Estimated by a model fitted to DFT

| Crystal | Functional | Remark | Separation work [J m-2] |
|---|---|---|---|
| CoAl (110)/Zr₅Te₄ (110) | ML-predicted r2SCAN+rVV10 | - | 1.6 |
| OsSb₂ (101)/SiC₂N₄ (100) | ML-predicted r2SCAN+rVV10 | - | 1.4 |
| PdCoO₂ (011̄2)/Cu₂ZnSiS₄ (010) | ML-predicted r2SCAN+rVV10 | this method failed a lab check: work of separation | 1 |
| InBi (001)/Ca₂Sn (100) | ML-predicted r2SCAN+rVV10 | this method failed a lab check: work of separation | 1.1 |
| P4/mcc NbTe4(110) on P42/mnm ZnF2(110) | ML-predicted r2SCAN+rVV10 | this method failed a lab check: work of separation | 0.3 |
| MnPd (110)/bcc W (110) | ML-predicted r2SCAN+rVV10 | - | 4.2 |
| AlTi₄N₃ (0001)/Ca (111) | ML-predicted r2SCAN+rVV10 | - | 2.3 |
| Sr₂Ru₃O₁₀ (101̄)/Sb₂S₃ (100) | ML-predicted r2SCAN+rVV10 | this method failed a lab check: work of separation | 0.5 |